Surrogate-model predictions for real and hypothetical materials

When Hf2GaC (space group P63/mmc, No. 194) is calculated with ML-r2SCAN, the direction-averaged coefficient of linear thermal expansion (CLTE) at 300 K is 6.9 ×10⁻⁶ K⁻¹.
When La7YS12 (space group P4212) is calculated with ML-r2SCAN, the direction-averaged coefficient of linear thermal expansion (CLTE) at 300 K is 9.0 ×10⁻⁶ K⁻¹.
We ran ML-r²SCAN, quasi-harmonic to first order on CaCd3Ga2Te4Se3 (space group C2, No. 5) and found that its direction-averaged linear expansion coefficient αL(300 K) computed with the r2SCAN functional is 6.4 ×10⁻⁶ K⁻¹.
When ordered Ga1.5Al1.5S4 (space group Cm, No. 8) is calculated with ML-r²SCAN, quasi-harmonic to first order, the direction-averaged linear expansion coefficient αL(300 K) computed with the r2SCAN functional is 9.2 ×10⁻⁶ K⁻¹.
When silver selenide (space group Fm-3m, No. 225) is calculated with ML-r²SCAN+rVV10, the direction-averaged coefficient of linear thermal expansion (CLTE) at 300 K is 19.7 ×10⁻⁶ K⁻¹.
When Hf3Sc3Se4O4 (space group Pbca, No. 61) is calculated with ML-r²SCAN, quasi-harmonic to first order, the direction-averaged linear expansion coefficient αL(300 K) computed with the r2SCAN functional is 8.9 ×10⁻⁶ K⁻¹.
When ruthenium diarsenide (space group P21/c, No. 14) is calculated with ML-r²SCAN, quasi-harmonic to first order, the direction-averaged linear expansion coefficient αL(300 K) computed with the r2SCAN functional is 6.5 ×10⁻⁶ K⁻¹.
When Ca12Zn3Cd3Pb2S20 (space group P-31c) is calculated with ML-r2SCAN, the direction-averaged coefficient of linear thermal expansion (CLTE) at 300 K is 13.8 ×10⁻⁶ K⁻¹.
When CdAl2S4 (space group Imma) is calculated with ML-r²SCAN, quasi-harmonic to first order, the direction-averaged linear expansion coefficient αL(300 K) computed with the r2SCAN functional is 6.4 ×10⁻⁶ K⁻¹.
When ordered Mg0.25Cd0.75BeTe2 (space group R3m, No. 160) is calculated with ML-r²SCAN+rVV10, quasi-harmonic to first order, the direction-averaged linear expansion coefficient αL(300 K) computed with the r2SCAN functional is 7.2 ×10⁻⁶ K⁻¹.
We ran ML-r2SCAN on Ba2Ti6BPd (space group Cm) and found that its direction-averaged coefficient of linear thermal expansion (CLTE) at 300 K is 10.1 ×10⁻⁶ K⁻¹.
We ran ML-r2SCAN on BaSr2B6O12 (space group P-42m, No. 111) and found that its direction-averaged coefficient of linear thermal expansion (CLTE) at 300 K is 8.8 ×10⁻⁶ K⁻¹.